Machine-learning estimates, not calculations

[ML-predicted HSE06 hybrid DFT] IGZO (InGaZnO₄) (P2/m, No. 10), rhenium–vacancy complex (ReGa–VIn), an ordered alloy: binding energy (positive if they attract) (between neutral defects) = 5.88 eV
[ML-HSE06 hybrid DFT] diamond cubic silicon (Fd3̄m, No. 227), potassium–nitrogen complex (Kᵢ–Nᵢ): binding energy (positive if they attract) (between neutral defects) = 1.49 eV
[ML-estimated HSE06 hybrid DFT] θ-alumina, complex of manganese incorporated on the aluminum sublattice and interstitial vanadium: binding energy (positive if they attract) (Mn_Al(+1) + vanadium_i(+2) → Mn_Al–vanadium_i(+3)) = -0.92 eV
[ML-r2SCAN meta-GGA] YF3 (Pnma), W migration by the interstitial mechanism, orthorhombic, charge +3: migration barrier = 2.05 eV
[ML-predicted HSE06 hybrid DFT] diamond-cubic germanium, vacancy–copper complex (V_Ge–Cuᵢ): binding energy (positive if they attract) (v_Ge(-4) + Cu_i(+1) → v_Ge–Cu_i(-3)) = 1.71 eV
[ML-predicted HSE06 hybrid DFT] 2H-molybdenum disulfide (P6₃/mmc, No. 194), nitrogen–vacancy complex (NS–VMo): binding energy (positive if they attract) (N_S(0) + v_Mo(0) → N_S–v_Mo(0)) = 0.45 eV
[ML-predicted HSE06 hybrid DFT] hexagonal lanthanum oxide (P3̄m1, No. 164), carbon–rhenium complex (CO–ReLa) (remark: shallow levels aren't counted): transition level below conduction band (0/-1) = 1.48 eV
[estimated HSE06 hybrid DFT] low quartz (silica), calcium–iodine complex (CaSi–IO): binding energy (positive if they attract) (Ca_Si(0) + I_O(+1) → Ca_Si–I_O(+1)) = 4.12 eV
[estimated HSE06 hybrid DFT] monoclinic HfO2 (P21/c), In on Hf's site next to interstitial N: binding energy (positive if they attract) (In_Hf(-1) + N_i(-3) → In_Hf–N_i(-4)) = -0.42 eV
[estimated HSE06 hybrid DFT] 3C-silicon carbide (F4̄3m, No. 216), antimony–vacancy complex (SbC–VC) (remark: shallow levels aren't counted): transition level above valence band (+3/+1) = 1.07 eV
[ML-predicted HSE06 hybrid DFT] alpha-gallium nitride, germanium–hafnium complex (GeGa–HfGa): binding energy (positive if they attract) (Ge_Ga(+1) + Hf_Ga(+1) + 2 e⁻ → Ge_Ga–Hf_Ga(0)) = -0.43 eV
[ML-estimated r2SCAN meta-GGA] magnesium oxide (MgO) (Fm3̄m, No. 225), diffusion of magnesium-site silver via magnesium vacancies, rock-salt, -2 charge state: migration barrier = 2.18 eV
[ML-estimated HSE06 hybrid DFT] WSe2 (P63/mmc), As migration by the interstitial mechanism, bulk 2H, charge -1: migration barrier = 0.99 eV
[estimated HSE06 hybrid DFT] bixbyite In2O3 (Ia-3), Hf on In's site next to W on In's site: binding energy (positive if they attract) (Fermi level at the conduction band's bottom) = -0.53 eV
[surrogate HSE06 hybrid DFT] zinc telluride (ZnTe) (F4̄3m, No. 216), fluorine–fluorine complex (FTe–FTe) (remark: shallow levels aren't counted): transition level above valence band (+2/0) = 1.22 eV
[surrogate HSE06 hybrid DFT] monoclinic ZrO2 (P21/c), Be on Zr's site next to Sr on Zr's site: binding energy (positive if they attract) (between neutral defects) = 1.87 eV